Machine-learning estimates for possibly hypothetical materials (not first-principles results).

We ran ML-r²SCAN with HSE06 band edges on an Er antisite on the P site in tetragonal ErPO4 (I41/amd) (at the chemical potential limit most favorable to the defect) (remark: further charges may be stable) and found that its defect formation enthalpy with the Fermi energy at midgap is 2.60 eV. We ran ML-r²SCAN+U+rVV10 on tetragonal Sr8Cr4ClO12F3 (P4/nmm) and found that its me* is 3.5 mₑ.